Sc2P4Te13 (P-1), (011) surface, from the bulk band edges by ML-HSE06 => ionization potential (IP) 5.43 eV
monoclinic MnO6Sc2Ti (P21/c, #14) by ML-r²SCAN+U => effective mass of a hole (m*h) 9.5 m₀
In0.1875Ga0.8125As0.625Sb0.375/Al0.375Ga0.625Sb interface, pseudomorphic on InP0.625Sb0.375(001) by ML-HSE06+SOC (remark: this method failed a lab check) => valence band offset Ev(In0.1875Ga0.8125As0.625Sb0.375) − Ev(Al0.375Ga0.625Sb) 0.04 eV
hexagonal Al3InSr3Y (P63/mmc, #194) by ML-r2SCAN => shear elastic modulus 26.0 GPa
orthorhombic Ge6Ti2W (C222, #21) by ML-PBEsol => predicted bandgap energy 0.00 eV
trigonal C27SmTh26 (P-3m1, #164) by ML-r2SCAN => formation enthalpy -0.41 eV/atom
1L-InSe on a NiSi2 (111) electrode by ML-r²SCAN+rVV10 with HSE06 band edges (remark: this method failed a lab check) => electron barrier height 0.48 eV
rhombohedral CuPtS13Tm6Zr (R3, #146) by ML-r2SCAN (remark: without LO-TO splitting) => highest Γ-point phonon frequency 362 cm^-1
CuCd2AlS4 (I-42m) by ML-DD-r²SCANH with spin-orbit coupling => predicted bandgap energy 2.59 eV
Pd2VTe3 (P21/m) by ML-r2SCAN => compression modulus 28.5 GPa
trigonal ordered Li2ThU3Te4.5S1.5 (P-3m1, #164) by ML-r2SCAN => formation enthalpy -1.42 eV/atom
orthorhombic Au3Pd3Pt2 (Cmce, #64), (211) facet by ML-r2SCAN => r²SCAN adsorption energy of CO -2.12 eV
Y6In6Ge3PdRh2 (P-31m) by ML-r2SCAN => compression modulus 87 GPa
monoclinic Ce8Pt3Zn (Pm, #6) by ML-r²SCAN+rVV10 => compression modulus 54 GPa
In0.125Al0.875N/Mg0.3125Zn0.6875O on Al0.1875Ga0.8125N(0001) by ML-HSE06+SOC (remark: this method failed a lab check) => valence band offset Ev(In0.125Al0.875N) − Ev(Mg0.3125Zn0.6875O) -0.28 eV
BaCr(PO4)2 (C2/m), at 300 K by ML-r²SCAN+U => κ_lat without phonon-isotope scattering 3.06 W/m-K
amorphous La81P19 oxynitride with 51% N by ML-r2SCAN (remark: a learned potential made the glass) => total dielectric constant (electronic + ionic) 26.9
monoclinic CoCuF9Ru (C2/c, #15) by ML-r2SCAN (remark: without LO-TO splitting) => highest Γ-point phonon frequency 649 cm^-1
CrSi2 (P6222), (10-11) surface, from the bulk band edges by ML-HSE06 => ionization potential (IP) 4.73 eV
orthorhombic ordered KBr0.8Cl0.2 (Immm, #71) by ML-HSE06 => predicted bandgap energy 5.74 eV
NaYS2 (0001) (R-3m) deposited on PbF2 (111) (Fm-3m), fit 3 by ML-r²SCAN+rVV10 (remark: this method failed a lab check) => work of separation per unit area 0.55 J/m2
a-Al2O3-P2O5-La2O3 (molar ratio 71:20:9) by ML-r²SCAN+rVV10 (remark: a learned potential made the glass) => density 3.33 g/cc
fcc Al, dilute Mo solute by ML-r2SCAN => enthalpy of solution from the pure element -0.88 eV
orthorhombic MoO6Sc2 (Pbcn, #60), fluorine-on-oxygen substitution (FO) by ML-DD-RSH-CAM (remark: further charges may be stable) => charge-state transition level (+1/0) referenced to the VBM 3.49 eV